Estimated by a model fitted to DFT

beta-silicon carbide, C-site Co next to the C vacancy by ML-predicted HSE06 hybrid DFT (remark: shallow levels aren't counted) → (3+/2+) thermodynamic transition level above the valence band edge 0.16 eV
monoclinic HfO2 [P21/c], B on Hf's site next to Ti on Hf's site by ML-predicted HSE06 hybrid DFT → association energy for B_Hf (q = -2) + Ti_Hf (q = -1) ⇌ (B_Hf-Ti_Hf) (q = -3) (positive if bound) 0.06 eV
HfZrO4 (HZO) [Pc], O-site I next to the Be interstitial, ordered alloy phase by surrogate HSE06 hybrid DFT → association energy for neutral defects (positive if bound) 0.69 eV
MgO (magnesium oxide) [Fm-3m], Y–vacancy pair moving on the Mg sublattice, rock-salt, singly negative by ML-predicted r2SCAN meta-GGA → migration barrier 2.93 eV
c-silicon, Li interstitial next to the vanadium interstitial by estimated HSE06 hybrid DFT (remark: shallow levels aren't counted) → (1+/0) thermodynamic transition level above the valence band edge 0.89 eV
bixbyite In2O3 [Ia-3], P on O's site next to S on O's site by ML-predicted HSE06 hybrid DFT → association energy for P_O (q = +3) + S_O (q = +2) ⇌ (P_O-S_O) (q = +5) (positive if bound) -0.07 eV
alpha-alumina [R-3c], Al-site Fe next to Al-site Si by surrogate HSE06 hybrid DFT (remark: shallow levels aren't counted) → (0/1-) thermodynamic transition level above the valence band edge 6.98 eV
anatase titanium dioxide [I41/amd], Ti-site Be next to Ti-site Cu by surrogate HSE06 hybrid DFT → association energy for n-type limit, EF = Ec (positive if bound) -0.28 eV